Machine-learning estimates, not calculations

bixbyite In2O3, Nb on In's site next to S on O's site by ML-estimated HSE06 -> pair binding energy for a Fermi level at the host's own trapped hole's level -2.69 eV
zinc-blende BAs, nearest-neighbour configuration of substitutional Ga on the As site and P occupying one B site by surrogate HSE06 -> binding energy (positive if they attract) (Ga_As(-1) + P_B(+2) → Ga_As–P_B(+1)) 1.73 eV
crystalline InGaZnO4, with Ga and Zn ordered in rows, nearest-neighbor pair of a vacancy on the In site and a Sb_Zn substitution by estimated HSE06 -> charge-neutral pair binding energy 6 eV
h-BN (space group P63/mmc), complex of carbon replacing a nitrogen atom and magnesium in place of one boron atom by ML-predicted HSE06 -> binding energy (positive if they attract) (between neutral defects) 1.25 eV
silicon, complex of Sb in place of one Si atom and a Na_i interstitial by ML-estimated HSE06 -> defect-pair binding energy for Sb_Si(+1) + Na_i(+1) → Sb_Si–Na_i(+2) -0.39 eV
wurtzite GaN, Ag-on-Ga substitution with a single Cd atom replacing Ga as its nearest neighbour by ML-estimated HSE06 -> binding energy (positive if they attract) (Ag_Ga(+1) + Cd_Ga(0) → Ag_Ga–Cd_Ga(+1)) 0.31 eV
zinc-blende CdTe (space group F-43m), 1NN complex of Ta at a site normally held by Cd with As at a site normally held by Te by ML-HSE06 -> association energy for As_Te(-1) + Ta_Cd(+1) → As_Te–Ta_Cd(0) 0.54 eV
m-ZrO2, Hf on Zr's site next to interstitial Cu by surrogate HSE06 -> defect-pair binding energy for Hf_Zr(0) + Cu_i(+3) → Hf_Zr–Cu_i(+3) 0.03 eV
HfZrO4 (space group Pc), Na_i-Na_i pair, an ordered alloy by ML-predicted HSE06 -> E_B (neutral) 0.5 eV
hafnon (HfSiO4), C atom occupying an O site paired with Re substituting for Si by estimated HSE06 -> fixed-charge binding energy (q = +8) -2.46 eV
rock-salt MgO, empty O lattice site directly beside a single Be atom replacing Mg by ML-predicted HSE06 -> fixed-charge binding energy for Be_Mg(0) + v_O(+2) → Be_Mg–v_O(+2) 0.99 eV
SiGe, ordered as zinc blende (the real alloy is random), nearest-neighbor pair of interstitial O and N on the Si site by ML-estimated HSE06 -> binding energy with pair and constituents neutral 0.68 eV
α-Al2O3, complex of phosphorus on the oxygen site and interstitial lithium by ML-predicted HSE06 -> complex binding energy, P_O(+3) + Li_i(+1) → P_O–Li_i(+4) -0.63 eV
alpha-quartz SiO2 (space group P3221), 1NN complex of substitutional As on the Si site with Hf substituting for Si by ML-HSE06 -> equilibrium binding energy at mid-gap 0.26 eV
m-HfO2, Hf substituting for O and the V_Hf defect side by side by surrogate HSE06 -> binding energy (positive if they attract) (Hf_O(+2) + v_Hf(-4) → Hf_O–v_Hf(-2)) 5.06 eV
tetragonal SrTiO3, B atom occupying a Sr site paired with a S atom occupying an O site by estimated HSE06 -> binding energy (attraction positive) for B_Sr(+1) + S_O(+6) → B_Sr–S_O(+7) 1.53 eV
4H-SiC, Mn_Si-Ti_Si pair by ML-predicted HSE06 -> charge-conserving binding energy for Mn_Si(0) + Ti_Si(0) → Mn_Si–Ti_Si(0) 0.2 eV
diamond, single Ga atom replacing C as a nearest neighbour of a single P atom replacing C by ML-estimated HSE06 -> binding energy evaluated at mid-gap -0.34 eV
zinc-blende GaSb, interstitial Na atom immediately neighbouring an empty Ga lattice site by ML-estimated HSE06 -> binding energy (positive if they attract) (v_Ga(-2) + Na_i(+1) → v_Ga–Na_i(-1)) 0.75 eV
zinc-blende GaAs, complex of a single Si atom replacing Ga and a single Cl atom replacing As at nearest-neighbour separation by estimated HSE06 -> reaction energy gain for Cl_As(+2) + Si_Ga(+1) → Cl_As–Si_Ga(+3) -0.8 eV
zinc-blende ZnS (space group F-43m), Re on the Zn sublattice in the first coordination shell of the C-on-S substitution by estimated HSE06 -> binding energy with the Fermi level at the valence band's top 0.18 eV
beta-Si3N4 (space group P63/m), complex of Nb on the Si site and interstitial Si by ML-estimated HSE06 -> fixed-charge binding energy for Nb_Si(-1) + Si_i(0) → Nb_Si–Si_i(-1) 2.62 eV
wurtzite ZnO (space group P63mc), scandium replacing a zinc atom beside an Al_Zn substitution by ML-HSE06 -> binding energy, neutral complex from neutral partners -0.45 eV
wurtzite AlN (space group P63mc), Cl_N substitutional defect and Fe at a site normally held by Al on neighbouring sites by estimated HSE06 -> complex binding energy, Cl_N(+2) + Fe_Al(-1) → Cl_N–Fe_Al(+1) 1.92 eV
β-Ga2O3, Mo on Ga's site next to interstitial Be by ML-HSE06 -> binding energy when E_F lies at mid-gap -0.71 eV
litharge-type SnO, complex of substitutional sulfur on the oxygen sublattice and a vacant tin site by ML-HSE06 -> Fermi-level-dependent binding energy at mid-gap 0.87 eV
zinc-blende InP, nearest-neighbor pair of a magnesium atom occupying an indium site and aluminum replacing an indium atom by surrogate HSE06 -> pair binding energy at total charge -1 -0.01 eV
diamond-cubic Ge (space group Fd-3m), Li_i-Mn_i complex by ML-estimated HSE06 -> binding energy associated with Li_i(+1) + Mn_i(+1) → Li_i–Mn_i(+2) 0.08 eV
rutile SnO2, Cd_Sn-Mn_i pair by ML-predicted HSE06 -> complex binding energy for total charge +2 3.43 eV
molybdenite (MoS2) (space group P63/mmc), Mg_Mo-V_Mo pair by surrogate HSE06 -> fixed-charge binding energy for Mg_Mo(-2) + v_Mo(-1) → Mg_Mo–v_Mo(-3) 0.74 eV
orthorhombic Si2N2O, C atom occupying a N site paired with Se at an O site by ML-estimated HSE06 -> binding energy (attraction positive) for C_N(0) + Se_O(+1) → C_N–Se_O(+1) 0.79 eV